Estimates, from a fitted model

Columns: ML-estimated volume per atom [Å³/atom]; ML-estimated Young modulus [gigapascals]; ML-estimated total thermal conductivity [W m⁻¹ K⁻¹]; ML-estimated incompressibility [GPa]
I34 Te13: 41.3, 16.9, 0.60, 11
potassium neodymium technetium fluoride K<sub>3</sub>NdTcF<sub>10</sub>: 15.50, 50.0, 1.3, 43
triclinic Cu5 O13 P3 Tl1 (P-1, #2): 11.74, 100, 2.2, 71
Ge2Ba3O7: 17.50, 80, 2.1, 70
orthorhombic In<sub>2</sub>AgH<sub>3</sub>C (Pbcm, #57): 14.44, 46.3, 1.7, 34
rubidium niobium sulfide Rb<sub>6</sub>Nb<sub>4</sub>S<sub>25</sub>: 26.1, 26.8, 1.0, 18
ReH8C4O2F4: 10.24, 18.0, 2.0, 13
B1 F2 Ga1 O3 Zn1: 10.20, 134, 4.0, 100
RbAlNiF6: 13.44, 91, 2.7, 62
As1 Mo1 Zn1: 16.02, 173, 5.3, 130
tetragonal BaMg<sub>0.75</sub>Co<sub>0.25</sub>BiF (P4/nmm, #129): 25.6, 59, 1.3, 43
BaPrGe2Se6: 27.5, 48.2, 0.60, 39
BiH<sub>7</sub>C<sub>2</sub>N<sub>4</sub>OF<sub>4</sub>: 10.32, 26.8, 1.1, 23
SmCuMo2Ge8 (Pbca): 16.95, 198, 9, 120
FeH<sub>4</sub>C<sub>6</sub>SeN<sub>2</sub>F<sub>3</sub>: 12.62, 20.7, 2.0, 15
Ba5Al4Te4S7: 29.8, 46.0, 0.9, 37